Estimated by a model fitted to DFT

ML-estimated r2SCAN+rVV10 predicts that a Tl (0001)/fluorite-structured BaF2 (111) stack (remark: this method failed a lab check: a work of adhesion's change between two substrates) has a work of separation of 0.36 J/m².
ML-estimated r2SCAN+rVV10 predicts that CdS (111)A [F-43m] covered by InSe (0001) [P-6m2] has a work of separation of 0.34 J/m².
ML-estimated r2SCAN+rVV10 predicts that MnTe (10-12) [P63/mmc] covered by Mg (0001) [P63/mmc] (remark: this method failed a lab check: work of separation) has a work of separation of 0.83 J/m².
ML-estimated r2SCAN+rVV10 predicts that As2Te3 (100) [C2/m] covered by BaCu2S2 (100) [Pnma] has a work of separation of 0.89 J/m².
ML-estimated r2SCAN+rVV10 predicts that AuZn (110) [Pm-3m] covered by Nb5Ge3 (110) [I4/mcm] has a work of separation of 3.18 J/m².
ML-estimated r2SCAN+rVV10 gives Cmcm BaPd(010) on P63/mmc Be(10-11) a work of separation of 1.24 J/m².
ML-estimated r2SCAN+rVV10 predicts that Gd2BiO2 (001) [I4/mmm] covered by Ti (10-11) [P63/mmc] has a work of separation of 3.3 J/m².
ML-estimated r2SCAN+rVV10 predicts that PtGe2 (110) [Pnnm] covered by BaNbO3 (100) [Pm-3m] has a work of separation of 1.28 J/m².
ML-estimated r2SCAN+rVV10 gives TbHg (110) [Pm-3m] covered by Co (110) [Fm-3m] a work of separation of 3.14 J/m².
ML-estimated r2SCAN+rVV10 gives InNbO4 (110) [P2/c] covered by Nb5Te4 (100) [I4/m] (remark: this method failed a lab check: work of separation) a work of separation of 0.88 J/m².
ML-estimated r2SCAN+rVV10 gives Fm-3m ZrC(100) on P4/nmm TmOI(001) (remark: this method failed a lab check: work of separation) a work of separation of 0.4 J/m².
ML-estimated r2SCAN+rVV10 predicts that K2O (111) [Fm-3m] covered by Sb2Te (0001) [P-3m1] (remark: this method failed a lab check: work of separation) has a work of separation of 0.43 J/m².